Estimates, from a fitted model

For each compound: ML-estimated band gap [eV]; ML-estimated isotropic shear modulus [GPa]; ML-estimated modulus of compression [GPa]; ML-estimated highest phonon frequency [cm⁻¹]
Ga$_{4}$Si$_{2}$PbO$_{12}$ is 4.0 61 150 1100
KMoHS0.75O2.25 is 2.1 18.9 33 2000
Te$_{6}$Cl$_{0.8}$Br$_{1.2}$O$_{11}$ is 3.4 18.6 37 730
SrY$_{2}$Ti$_{3}$O$_{10}$ is 3.3 93 170 820
SrPb$_{2}$O$_{2}$ is 1.2 21.6 45 410
Bi0.27P8.73S17 is 2.7 8.5 13 650
K1.2Cs0.8Cr3O10 is 2.1 8.8 20 1000
Ba$_{2}$LiAg$_{3}$S$_{5}$ is 1.4 20.0 47 420
Rb$_{3}$PW$_{3}$O$_{13}$ is 3.3 29.0 62 1200
RbEr2Ag3S5 is 2.4 25.5 57 310
AsGeKO$_{5}$ is 4.6 39.9 71 990
RbAlNi$_{2}$S$_{3}$Br$_{2}$ is 1.8 12.4 23 500
Be$_{3}$Fe$_{2}$Ge$_{6}$O$_{18}$ is 3.5 53 130 1000
Zn$_{0.9}$P$_{2}$Cd$_{0.1}$ is 2.0 37.9 63 470
La$_{4}$Si$_{3}$S$_{6}$O$_{6}$ is 4.2 36.9 75 840
RbSiAsPdS$_{6}$ is 1.9 10.6 19 580
Eu0.86Sr0.14MnO3 is 1.3 80 180 620
Pa-3 Ir0.02C0.98Se2 is 2.5 3.06 6.1 1300
KDySeWO$_{7}$ is 4.0 24.4 50 960
C$_{0.75}$O$_{0.25}$ is 2.1 17.5 27 2200
Sc3Bi5Cl4O10 is 2.9 33.4 64 610
LuSI is 3.7 15.3 25 300
Cs$_{0.2}$Rb$_{0.8}$SmS$_{2}$ is 3.6 25.9 43 260
Rb$_{2}$PdBr$_{4}$ is 1.8 6.4 12 240